Machine-learning estimates, not calculations

With estimated r²SCAN+rVV10, we obtain for a Pt2Ge(10-10) (P-62m)/KCl(100) (Fm-3m) junction (remark: this method failed a lab check: work of separation) a work of separation (WoS) of 0.35 J/m².
With estimated r²SCAN+rVV10, we obtain for an AgLaOS(001) (P4/nmm)/SrHfO3(101) (Pnma) junction a work of separation (WoS) of 1.28 J/m².
With estimated r²SCAN+rVV10, we obtain for I4/mmm TiAl3(001) on P63/mmc CuS(0001) a work of separation (WoS) of 2.84 J/m².
With estimated r²SCAN+rVV10, we obtain for a MgPd(110) (Pm-3m)/NaO(10-10) (P-62m) junction (remark: this method failed a lab check: work of separation) a work of separation (WoS) of 1.34 J/m².
Calculations on a Co2FeSi(111) (Fm-3m)/Bi2O2S(021) (Pnnm) junction with estimated r²SCAN+rVV10 (remark: this method failed a lab check: work of separation) yield a work of separation (WoS) of 1.91 J/m².
Calculations on Pm-3m YMg(110) on Pnma BaCO3(001) with estimated r²SCAN+rVV10 (remark: this method failed a lab check: work of separation) yield a work of separation (WoS) of 1 J/m².
With estimated r²SCAN+rVV10, we obtain for P21/c MoO2(10-1) on I4/mmm Sr4P2O(101) (remark: this method failed a lab check: work of separation) a work of separation (WoS) of 1.19 J/m².
With estimated r²SCAN+rVV10, we obtain for P4/mmm MnPt(001) on Pm-3m CsCl(110) (remark: this method failed a lab check: work of separation) a work of separation (WoS) of 0.44 J/m².
Calculations on a Ti3AlC2(0001) (P63/mmc)/BeO(0001)B (P63mc) junction with estimated r²SCAN+rVV10 (remark: this method failed a lab check: work of separation) yield a work of separation (WoS) of 2.95 J/m².
Calculations on a K(110) (Im-3m)/SnS2(0001) (P-3m1) junction with estimated r²SCAN+rVV10 (remark: this method failed a lab check: work of separation) yield a work of separation (WoS) of 0.96 J/m².
With estimated r²SCAN+rVV10, we obtain for a La2O2S(0001) (P-3m1)/Rb2TeCl6(111) (Fm-3m) junction a work of separation (WoS) of 0.48 J/m².
With estimated r²SCAN+rVV10, we obtain for HfSi(111) (FeB structure) covered by Ni(111) (remark: this method has passed no lab check, and failed one on pairs that react) an interfacial cleavage energy of 3.91 J/m².
Calculations on a Ni3Se2(10-11) (R32)/YCuO2(11-20) (P63/mmc) junction with estimated r²SCAN+rVV10 (remark: this method failed a lab check: work of separation) yield a work of separation (WoS) of 0.9 J/m².
With estimated r²SCAN+rVV10, we obtain for a ScN(100) (Fm-3m)/RbBr(100) (Fm-3m) junction a work of separation (WoS) of 0.28 J/m².
With estimated r²SCAN+rVV10, we obtain for a Sc3InN(110) (Pm-3m)/Hf5Te4(110) (I4/m) junction a work of separation (WoS) of 1.33 J/m².
With estimated r²SCAN+rVV10, we obtain for a LiCoO2(10-14) (R-3m)/Ba2ZnO3(001) (C2/c) junction a work of separation (WoS) of 1.13 J/m².